Machine-learning estimates, not calculations

ML-estimated HSE06 run on InGaZnO4 [P2/m], first-neighbour pair formed by a single Y atom replacing In and one Sb atom in place of a host Zn atom, an ordered alloy finished: binding energy evaluated at the valence band's top = 0.03 eV
estimated HSE06 run on baddeleyite (ZrO2), complex of substitutional B on the Zr sublattice and Se in place of one O atom finished: defect-pair binding energy for B_Zr(+1) + Se_O(+4) → B_Zr–Se_O(+5) = 3.36 eV
estimated HSE06 run on wurtzite GaN, vacancy left by a missing Ga atom next to a vacant Ga site (remark: shallow levels aren't counted) finished: -1/-2 thermodynamic level (from VBM) = 1.7 eV
ML-HSE06 run on β-Ga2O3, As on Ga's site next to Zn on Ga's site finished: binding energy (positive if they attract) (Fermi level at the host's own trapped hole's level) = -0.08 eV